Within ML-r2SCAN, trigonal C6ClW (space group P-3m1, no. 164) is found to have an estimated band gap E_g of 0.00 eV.
Within ML-r2SCAN, Ca solute in Cu at 750 K is found to have a GB segregation free energy of -1.34 eV.
Within ML-HSE06, a Br substitutional on Se in rhombohedral SeTe2Y2 (space group R-3m, no. 166) (remark: further charges may be stable) is found to have an ε(0/+) − E_v of 1.38 eV.
Within ML-r2SCAN, CoPt12Zn3 (space group P4/mmm) is found to have a Drude plasma energy ħΩ_p of 4.83 eV.
Within ML-HSE06 + spin-orbit coupling, the junction between In0.25Al0.75P and GaP on GaAs(001) (remark: this method failed a lab check) is found to have a ΔE_v (In0.25Al0.75P relative to GaP) of -0.53 eV.
cubic Pd5S8 (space group F-43m, no. 216) was studied in ML-r2SCAN+rVV10, where its modulus of rigidity equals 21.2 GPa.
A Si substitutional on Ga in cubic AlGa3P4 (space group P-43m, no. 215) was studied in ML-r2SCAN with HSE06 band edges (remark: further charges may be stable), where its ε(0/+) − E_v equals 2.24 eV.
orthorhombic GaMg2NaTe4 (space group Pnma, no. 62) was studied in ML-r2SCAN+rVV10, where its electron effective mass m* equals 0.57 m_0.